These calculated values have been blurred a little, so none is exact

baddeleyite-type HfO$_{2}$, pair made of the O vacancy and Nb substituting for Hf by approximate DFT-HSE06 => binding energy (positive if they attract) (Nb_Hf(0) + v_O(0) → Nb_Hf–v_O(0)) 0.86 eV
diamond (C), pair made of O on a lattice site and B on a lattice site by approximate DFT-HSE06 => binding energy (positive if they attract) (B_C(-1) + O_C(+1) → B_C–O_C(0)) 2.74 eV
wurtzite GaN (space group P6$_{3}$mc, hexagonal), pair made of a F interstitial and Si substituting for Ga by approximate DFT-HSE06 (remark: F_i can rearrange into a lower defect) => binding energy (positive if they attract) (Fermi level at mid-gap) 0.34 eV
c-Si, pair made of a Ni interstitial and Al on a lattice site by approximate DFT-HSE06 => binding energy (positive if they attract) (Al_Si(-1) + Ni_i(0) + h⁺ → Al_Si–Ni_i(0)) 0.74 eV
wurtzite ZnO (space group P6$_{3}$mc, hexagonal), pair made of S substituting for O and N substituting for O by approximate DFT-HSE06 (remark: N_O–S_O can rearrange into a lower defect) => binding energy (positive if they attract) (N_O(-1) + S_O(0) → N_O–S_O(-1)) -0.4 eV
β-Ga2O3 (space group C2/m), Mg on Ga's site next to interstitial H by approximate DFT-HSE06 => binding energy (positive if they attract) (between neutral defects) 4.17 eV
hexagonal GeO$_{2}$, pair made of F substituting for O and Al substituting for Ge by approximate DFT-HSE06 => binding energy (positive if they attract) (between neutral defects) 4.71 eV
zinc-blende Si$_{0.5}$Ge$_{0.5}$, pair made of an O interstitial and Sn substituting for Ge, modeled as an ordered alloy by approximate DFT-HSE06 (remark: Sn_Ge–O_i(0) can rearrange into a lower defect; Sn_Ge(0) can rearrange into a lower defect) => binding energy (positive if they attract) (Fermi level at mid-gap) 0.12 eV